Estimated by a model fitted to DFT

At the surrogate hybrid DFT (HSE06) level, Li on Zn's site next to Y on Zn's site in wurtzite ZnO [P63mc] shows a pair binding energy for p-type limit, EF = Ev (isolated defects minus complex) of 0.48 eV.

According to ML-predicted hybrid DFT (HSE06), a defect pair of substitutional zirconium on the aluminum site and substitutional manganese on the aluminum site (Zr_Al–Mn_Al) in wurtzite aluminum nitride (remark: shallow levels aren't counted) has a (3+/2+) defect level above the top of the valence band of 0.03 eV.

According to surrogate hybrid DFT (HSE06), a defect pair of a lithium interstitial and substitutional hafnium on the indium site (Li_i–Hf_In) in bixbyite indium sesquioxide [Ia-3] has a pair binding energy for neutral defects (isolated defects minus complex) of -0.34 eV.

At the estimated hybrid DFT (HSE06) level, a defect pair of a fluorine interstitial and substitutional lutetium on the tin site (F_i–Lu_Sn) in rutile stannic oxide [P42/mnm] shows a pair binding energy for Lu_Sn^{0} + F_i^{1+} ⇌ (Lu_Sn-F_i)^{1+} (isolated defects minus complex) of 1 eV.

According to ML-estimated hybrid DFT (HSE06), a defect pair of a lithium interstitial and substitutional rhenium on the tungsten site (Li_i–Re_W) in 2H-tungsten diselenide (remark: shallow levels aren't counted) has a (2+/1+) defect level above the top of the valence band of 0.65 eV.

At the ML-predicted hybrid DFT (HSE06) level, Ge on Ga's site next to Si on O's site in β-Ga2O3 [C2/m] shows a pair binding energy for Ge_Ga^{1+} + Si_O^{2-} ⇌ (Ge_Ga-Si_O)^{1-} (isolated defects minus complex) of 1.6 eV.

At the estimated hybrid DFT (HSE06) level, a defect pair of a fluorine interstitial and substitutional tungsten on the silicon site (F_i–W_Si) in HfSiO4 (hafnium orthosilicate) [I41/amd] shows a pair binding energy for W_Si^{2-} + F_i^{1-} ⇌ (W_Si-F_i)^{3-} (isolated defects minus complex) of -0.1 eV.

At the ML-predicted hybrid DFT (HSE06) level, a defect pair of a vacant boron site and substitutional germanium on the boron site (Vac_B–Ge_B) in cubic boron nitride (remark: shallow levels aren't counted) shows a (1-/2-) defect level above the top of the valence band of 3.03 eV.